Surrogate-model predictions

Formula  Theory  Remark  Result
Im-3m Li(100) on Pm-3m TbZn(100)  ML-predicted r2SCAN+rVV10  -  separation work 1.8 J m⁻²
I4/mcm CuAl2(211) on P-3m1 Sc2C(01-11)  ML-predicted r2SCAN+rVV10  -  separation work 2.6 J m⁻²
K₂Te(111) with a MgCl₂(0001) overlayer  ML-predicted r2SCAN+rVV10  -  separation work 0.2 J m⁻²
NiAl(110) on MgCO3(10−14) (calcite structure)  ML-predicted r2SCAN+rVV10  this method failed a lab check: a work of adhesion's change between two substrates  ideal work of separation (W_sep) 0.5 J m⁻²